Formula	Functional	Grain boundary segregation free energy [eV]
Bi dissolved in Ag at 850 K	ML-r²SCAN	-0.30
N in Au at 550 K	ML-r²SCAN	-0.34
Zn in Rh at 550 K	ML-r²SCAN	-0.24
Ru solute in hcp Co at 900 K	ML-r²SCAN	-0.20
Sc dissolved in Ni at 600 K	ML-r²SCAN	-0.94
In in Cu at 850 K	ML-r²SCAN	-0.54
Re dissolved in Cu at 500 K	ML-r²SCAN	-0.26
Co in hcp Co at 550 K	ML-r²SCAN	-0.10
O in Ag at 700 K	ML-r²SCAN	-0.34
La in Ni at 600 K	ML-r²SCAN	-2.20
O dissolved in Au at 400 K	ML-r²SCAN	-0.42
Te in Ni at 550 K	ML-r²SCAN	-0.93